Learned estimates of DFT results for materials that may not exist (not simulated directly):

Q: What does ML-DFT-r2SCAN give for BaAlF5 in P212121?
A: The ion-clamped dielectric constant (r²SCAN) is 2.2.

Q: What does ML-DFT-r2SCAN give for Rb4Li2Te3H9N3 in P3m1?
A: The high-frequency dielectric constant is 3.4.

Q: What does ML-HSE06, on the structure from r²SCAN give for LiCuZrS3 in Pnma?
A: The optical dielectric constant ε_∞ calculated with HSE06 is 7.0.

Task: estimate the ML-DFT-r2SCAN result for RbSnBi in C222_1.
Answer: ion-clamped dielectric constant (r²SCAN) 13

Task: estimate the ML-DFT-r2SCAN result for BaCa4Zn7P8 in P-3m1.
Answer: high-frequency dielectric constant 9

Q: What does ML-r²SCAN+U and HSE06 give for Rb2AlReSb2O10 in Pnnm?
A: The high-frequency dielectric constant is 3.6.

Task: estimate the ML-DFT-r2SCAN result for As2SiO5 in P2_1/c.
Answer: ion-clamped dielectric constant (r²SCAN) 3.0

Q: What does ML-r²SCANh give for ordered In0.25Ga0.75N in Cm?
A: The high-frequency dielectric constant is 5.6.

Task: estimate the ML-r²SCANh result for Sc2Ta2BeHgO10 in Pnn2.
Answer: high-frequency dielectric constant 4.5

Task: estimate the ML-DFT-HSE06 result for ZnSrPdO3 in C2/m.
Answer: high-frequency dielectric constant 4.7

Q: What does ML-DFT-HSE06 give for Ac3CoO6 in Cmc2_1?
A: The high-frequency dielectric constant is 4.0.

Q: What does ML-DFT-HSE06 give for ordered RbBa0.4Sr0.6NbS4 in P2_1/m?
A: The high-frequency dielectric constant is 4.3.

Task: estimate the ML-r²SCAN and r²SCAN+rVV10 result for Ca2ZrSe4 in Pbam.
Answer: high-frequency dielectric constant 7.1

Task: estimate the ML-DFT-r2SCAN result for Rb3Ta3O6(AlO3)2 in P21.
Answer: ion-clamped dielectric constant (r²SCAN) 3.4

Q: What does ML-DFT-HSE06 give for BaHfSn4O11 in P-6c2?
A: The high-frequency dielectric constant is 3.4.

Q: What does ML-DFT-r2SCAN give for Bi3S4Br in C2/m?
A: The high-frequency dielectric constant is 9.

Task: estimate the ML-DFT-r2SCAN result for Ca3Be4Cd2S9 in Cm.
Answer: high-frequency dielectric constant 4.9

Q: What does ML-DFT-r2SCAN give for K3ZrSeBrF4 in I4mm?
A: The high-frequency dielectric constant is 2.6.

Task: estimate the ML-DFT-HSE06 result for InAl2N3 in Cmc2_1.
Answer: high-frequency dielectric constant 4.8

Task: estimate the ML-DFT-HSE06 result for TaTlAg3SbS6 in C2/c.
Answer: high-frequency dielectric constant 7.0

Q: What does ML-DFT-HSE06 give for Sc2Si9C9O4 in P3m1?
A: The high-frequency dielectric constant is 6.0.

Task: estimate the ML-DFT-HSE06 result for LaTiNbO6 in Pna2_1.
Answer: high-frequency dielectric constant 5.0

Q: What does ML-DFT-HSE06 give for ordered Mg0.5Cd0.5S in P2_1/c?
A: The high-frequency dielectric constant is 4.4.

Q: What does ML-DFT-HSE06 give for Ca2NiTe4O10Br2 in P-1?
A: The high-frequency dielectric constant is 3.9.